Estimates from a network trained on simulations for real and hypothetical materials (not first-principles results)

GdRhSi(001) in P4/nmm by ML-DFT (r2SCAN) => surface energy 0.74 J/m2